ML-r2SCAN meta-GGA predicts that Ba1 Nb1 O6 V1 (P3) has a static permittivity of 20.4. ML-HSEsol predicts that Ba2 Br1 N1 (I41/amd) has a static permittivity of 33.1. ML-r2SCAN meta-GGA gives As2 Cs1 F7 (C2/c) a static permittivity of 6.28. ML-r2SCAN meta-GGA gives Al7 Nb5 O23 (C2) a static permittivity of 12.4. ML-r²SCAN and r²SCAN+rVV10 predicts that Hf3 S8 Si1 (C2/m) has a static permittivity of 16.9. ML-r²SCAN+U, with PBEsol+U's ε∞ gives Ag1 O5 Pb1 Pu1 (C2/c) a static permittivity of 22.7. ML-r²SCAN and r²SCAN+rVV10 predicts that Al1 As3 Ba3 (Cmce) has a static permittivity of 19.0. ML-r²SCAN+U and HSE06 predicts that Ni2PdF8 (C2/m) has a static permittivity of 5.50. ML-r²SCAN+U and HSE06 predicts that Cd1 Co1 F6 Zn1 (Fdd2) has a static permittivity of 7.5. ML-r2SCAN meta-GGA predicts that Co1 Ge2 La1 O36 Sr17 Zr6 (I4mm) has a static permittivity of 33.2. ML-r²SCAN+U and HSE06 predicts that C1 Ce4 F4 N3 O12 (P-3) has a static permittivity of 17.2. ML-r²SCAN+U and HSE06 gives BaCo2(AsO4)2 (P-3) a static permittivity of 8.4.